Estimates for ideal, clean interfaces

{"compound": "HfRu (111)/Pt (100) stack", "method": "ML-estimated r2SCAN+rVV10", "work of separation [J/m²]": 5.49}
{"compound": "Cu (100)/BaSnF6 (11-20) stack", "method": "ML-estimated r2SCAN+rVV10", "remark": "this method failed a lab check: work of separation", "work of separation [J/m²]": 0.4}
{"compound": "InNbO4 (010)/SiO2 (001) [P41212] stack", "method": "ML-estimated r2SCAN+rVV10", "work of separation [J/m²]": 2.72}
{"compound": "TaO2 (100)/CaH2 (100) stack", "method": "ML-estimated r2SCAN+rVV10", "remark": "this method failed a lab check: work of separation", "work of separation [J/m²]": 1.51}
{"compound": "PtSi (100)/ScSi (010) stack", "method": "ML-estimated r2SCAN+rVV10", "work of separation [J/m²]": 2.9}
{"compound": "Imma BaAg2(011) on Pm-3m Pd3Sn(110)", "method": "ML-estimated r2SCAN+rVV10", "work of separation [J/m²]": 2.24}
{"compound": "t-ZrO2 (001)/HfO2 (001) [Pbca] stack", "method": "ML-estimated r2SCAN+rVV10", "work of separation [J/m²]": 2.93}
{"compound": "ZrRu (111)/CoSn2 (110) stack", "method": "ML-estimated r2SCAN+rVV10", "work of separation [J/m²]": 3.54}
{"compound": "AcOBr (001)/BiCuS2 (001) stack", "method": "ML-estimated r2SCAN+rVV10", "work of separation [J/m²]": 0.25}
{"compound": "LaCu2 (0001)/CdSnAs2 (110) stack", "method": "ML-estimated r2SCAN+rVV10", "remark": "this method failed a lab check: work of separation", "work of separation [J/m²]": 1.73}
{"compound": "TiAl3 (001)/Ir2Si (100) stack", "method": "ML-estimated r2SCAN+rVV10", "work of separation [J/m²]": 5.5}
{"compound": "Mo3Si (100)/ScPt (110) stack", "method": "ML-estimated r2SCAN+rVV10", "work of separation [J/m²]": 3.41}
{"compound": "TaSb2 (10-1)/Hf (10-11) stack", "method": "ML-estimated r2SCAN+rVV10", "work of separation [J/m²]": 2.55}
{"compound": "Pnnm PtGe2(010) on Pnma Cr3C2(001)", "method": "ML-estimated r2SCAN+rVV10", "work of separation [J/m²]": 3.11}
{"compound": "HoHg (100)/BaMoO4 (001) stack", "method": "ML-estimated r2SCAN+rVV10", "remark": "this method failed a lab check: work of separation", "work of separation [J/m²]": 1.97}
{"compound": "cubic ZrO2 (110)/K3AuO (110) stack", "method": "ML-estimated r2SCAN+rVV10", "work of separation [J/m²]": 0.72}
{"compound": "Ti2O3 (11-20)/TmTl (111) stack", "method": "ML-estimated r2SCAN+rVV10", "work of separation [J/m²]": 2.13}
{"compound": "SrMnO3 (100)/MoO3 (100) stack", "method": "ML-estimated r2SCAN+rVV10", "work of separation [J/m²]": 1.12}
{"compound": "monoclinic HfO2 (10-1)/LiZnN (100) stack", "method": "ML-estimated r2SCAN+rVV10", "work of separation [J/m²]": 1.89}
{"compound": "Pd2Si (0001)/Nb2AlC (0001) stack", "method": "ML-estimated r2SCAN+rVV10", "work of separation [J/m²]": 4.68}
{"compound": "Co2MnSn (111)/YGa2 (11-20) stack", "method": "ML-estimated r2SCAN+rVV10", "work of separation [J/m²]": 3.76}
{"compound": "β-Co (110)/Zn2SnO4 (100) [spinel (110)] stack", "method": "ML-estimated r2SCAN+rVV10", "remark": "this method failed a lab check: work of separation", "work of separation [J/m²]": 1.99}
{"compound": "AlN (10-10)/Cs2HgO2 (110) stack", "method": "ML-estimated r2SCAN+rVV10", "work of separation [J/m²]": 1.39}
{"compound": "NaI (100)/CdCl2 (0001) stack", "method": "ML-estimated r2SCAN+rVV10", "work of separation [J/m²]": 0.16}
{"compound": "Mo (110)–TiAl-terminated antiperovskite-structured Ti3AlC (111) interface", "method": "ML-estimated r2SCAN+rVV10", "remark": "this method has passed no lab check, and failed one on pairs that react", "work of separation [J/m²]": 5.24}
{"compound": "Pt3Te4 (0001)/Pd2Si (10-10) stack", "method": "ML-estimated r2SCAN+rVV10", "work of separation [J/m²]": 1.36}
{"compound": "YNi2 (100)/Nb4O5 (100) stack", "method": "ML-estimated r2SCAN+rVV10", "work of separation [J/m²]": 3.34}
{"compound": "PtSb (10-10)/Cu2ZnGeSe4 (101) stack", "method": "ML-estimated r2SCAN+rVV10", "remark": "this method failed a lab check: work of separation", "work of separation [J/m²]": 0.83}
{"compound": "Fm-3m Co2MnSi(110) on P-3m1 Ni2In3(01-11)", "method": "ML-estimated r2SCAN+rVV10", "work of separation [J/m²]": 2.52}
{"compound": "Ni (111)/BaNbO3 (100) stack", "method": "ML-estimated r2SCAN+rVV10", "work of separation [J/m²]": 2.48}
{"compound": "VB (010)/TlBiS2 (10-11) stack", "method": "ML-estimated r2SCAN+rVV10", "remark": "this method failed a lab check: work of separation", "work of separation [J/m²]": 2.34}
{"compound": "F-43m GaP(110) on Ia-3 Pr2O3(110)", "method": "ML-estimated r2SCAN+rVV10", "work of separation [J/m²]": 1.53}